Rough figures, taken from calculations and perturbed at random.

Our approximate HSE06 estimate of the (−1/−2) charge transition level above the VBM for the vacancy-selenium pair (Vac(In)–Se(P)) in indium(III) phosphide (remark: Se_P–v_In can rearrange into a lower defect) is about 0.63 eV.
The approximate PBE0 result for the (0/−2) charge transition level above the VBM of the oxygen-lanthanum pair (O(F)–La(Ca)) in cubic calcium fluoride (Fm-3m) (remark: the host may rearrange around La_Ca–O_F(-2)) is about 9.42 eV.
The predicted (+3/+1) charge transition level above the VBM for the vacancy-tantalum pair (Vac(O)–Ta(Hf)) in monoclinic HZO (Pc, ordered alloy phase), using approximate HSE06, is 3.93 eV.
In the case of a substitutional titanium impurity at the hafnium site (Ti(Hf)) in monoclinic hafnia, the (0/−1) charge transition level above the VBM from approximate HSE06 is 3.39 eV.
Within the approximate PBE0 approximation, the (0/−2) charge transition level above the VBM for the copper-aluminum pair (Cuᵢ–Al(Si)) in α-quartz silicon dioxide (remark: the host may rearrange around Al_Si–Cu_i(-2)) takes the value 6.84 eV.
Approximate HSE06 predicts the (−2/−3) charge transition level above the VBM for B on Si's site next to Mg on Si's site in beta-Si3N4 (P63/m) to be 2.9 eV.
With the approximate HSE06 functional, the (−1/−2) charge transition level above the VBM for the sulfur-oxygen pair (S(C)–O(C)) in cubic carbon (Fd-3m) (remark: O_C–S_C(-1) has rearranged away from the named sites; O_C–S_C(-2) has rearranged away from the named sites) works out to 5.0 eV.
Note on the vacancy-indium pair (Vac(Zn)–In(Zn)) in zinc(II) selenide: (0/−1) charge transition level above the VBM with approximate HSE06 is about 0.4 eV.
